ML-LDA predicts that Ta₂₂VFeRh₂₄ intermetallic in No. 155 has a volume of 15 Å³/atom.
ML-revTPSS gives Y3MnFe5SiB3 in C222 a volume of 13 Å³/atom.
ML-r²SCAN predicts that Cu11Si3Ni12Ag4Sn in P2 has an elastic constant (C44) of 58 GPa.
ML-r²SCAN gives CaPtInSi (calcium platinum indium silicide) in No. 36 a formation energy with spin-orbit coupling of -0.8 eV/atom.
ML-r²SCAN gives Rh₄In₃Ga intermetallic in No. 11 a rms Fermi velocity of 6.8 ×10⁵ m/s.
ML-r²SCAN predicts that Sc₂ZrInB (scandium zirconium indium boride) in No. 123 has a Poisson ratio of 0.18.
ML-r²SCAN gives RhIrNi₂Ti₂La₂ in No. 162 a least unscreened plasma energy over polarisations of 2.8 eV.
ML-r²SCAN predicts that ErNiB4 in Pbam has an elastic constant (C33) of 374 GPa.